* monoclinic C2H8N10O4 (P2_1/c), (001)-oriented surface, from the bulk band edges: ML-r²SCAN+rVV10 ionization potential 7.02 eV
* monoclinic cesium potassium palladium fluoride CsK2PdF5 (Cc), (11-1)-oriented surface, from the bulk band edges: ML-HSE06 ionization potential 6.15 eV
* monoclinic calcium thulium copper oxide Ca2Tm2Cu5O10 (P2_1/c), (30-2)-oriented surface, from the bulk band edges: ML-HSE06 (remark: 4f levels left out) ionization potential 5.71 eV
* triclinic Ga6Fe3Se8S4 (P-1), (122)-oriented surface, from the bulk band edges: ML-r2SCAN ionization potential 5.33 eV